Surrogate-model predictions for known or invented materials:

With ML-r²SCAN, quasi-harmonic to first order, we obtain for Sc7B6C6S (R-3m) a mean linear thermal expansion coefficient at 300 K from r2SCAN of 6 ×10⁻⁶ K⁻¹.
With ML-r2SCAN, we obtain for the Vac_Sn^{×} defect in SnSc2Se (Cmcm) (Sn-rich regime) an E_f of 2.0 eV.
Calculations on the Al host with Pd solute at T = 450 K with ML-r2SCAN yield a Gibbs free energy of grain boundary segregation of -0.4 eV.
With an ML model of a dielectric-dependent hybrid+SOC, we obtain for Sr0.5Pb0.5TiO3/La0.5Bi0.5ScO3, pseudomorphic on SrTiO3(001) (remark: this method failed a lab check) a conduction-band offset (second layer minus the first layer) of 1.0 eV.